Estimates, from a fitted model

Columns: ML-estimated electron effective mass [m_e]; ML-estimated volume per atom [Å³/atom]; ML-estimated melting point T_m [K]
CrSbSe4 is 1.0 23.4 994
Mo3Bi2Li2S10 is 1.2 20.5 1192
Cd1.3775In1.1Cu0.0725Sn0.45O4 is 0.20 12.85 1682